# Surrogate-model predictions for possibly hypothetical materials

With ML-r²SCAN, we obtain for H12C11SN8O3 (C2) a m_e* of 8 m₀.
With ML-r²SCAN, we obtain for Ca4V2InAuN8 (Pmn21) a m_e* of 2.0 m₀.
With ML-r²SCAN+rVV10, we obtain for CoAl2Se4 (P21/m) a m_e* of 7 m₀.
With ML-r²SCAN+rVV10, we obtain for CoH2(BH4) (C2/c) a m_e* of 1.1 m₀.